{"compound": "monoclinic Ta2O5(111) contacted by cubic TbHg(100)", "method": "ML-r2SCAN+rVV10 with HSE06 band edges", "remark": "this method failed a lab check; 4f levels left out", "hole barrier [eV]": 4.40}
{"compound": "tetragonal BaSrTi2O6(100) [perovskite (110)] contacted by cubic FeCo(110)", "method": "ML-r2SCAN+rVV10 with HSE06 band edges", "remark": "this method failed a lab check", "hole barrier [eV]": 3.17}